Estimates, from a fitted model

# ML-estimated linear thermal expansivity [10⁻⁶ K⁻¹]; ML-estimated volume per atom [Å³]; ML-estimated formation enthalpy per atom [eV/atom]
Ga2Si4Pb3O14 (P321): 8.0 13.23 -2.4
Te2ZnSn2O11: 6.6 11.74 -1.5
HfSiS4: 8.9 21.6 -1.3
Sr5Pd4: 21.5 28.5 -0.54
Ru5.1Ir0.9Br3O2: 12.3 18.16 -0.31
Pb2PdO3 (lead palladium oxide): 12.8 16.21 -1.0
AgLa3GeS7 (P6_3): 10.8 22.9 -1.7
intermetallic Fe0.9Rh1.1: 9.4 13.52 -0.14
YInAg2O4: 5.9 15.33 -1.9
NaTaN2 (sodium tantalum nitride): 12.9 11.84 -1.1
Dy2CdGe2 (dysprosium cadmium germanide) (P4/mbm): 12.8 22.1 -0.77
Ce3In0.9O0.87Yb0.1: 13.2 25.7 -1.4
thallium(III) bromide: 34.5 33.8 -0.58
Ba2LiInGe2: 16.8 28.6 -0.60
S5Cl4: 37.6 27.2 -0.21
Mg2MnMoO6 (magnesium manganese molybdenum oxide): 9.8 11.13 -2.5
SmMnSi4 (samarium manganese silicide): 11.2 15.97 -0.45
Lu5Mo2O12 (lutetium molybdenum oxide): 8.2 12.61 -3.3
CaMoS4 (calcium molybdenum sulfide): 15.2 23.3 -1.1
Y2.87Sr0.13GaO6 (yttrium strontium gallium oxide): 10.1 13.53 -3.5
NaAl0.98Ga0.02Si (sodium aluminum gallium silicide): 21.7 21.3 -0.19
Cd6La8O23W6: 9.9 14.79 -2.5
intermetallic Tc0.3Mn0.7 (P6_3/mmc): 15.7 12.68 -0.06
Dy3NO7: 11.1 12.57 -3.0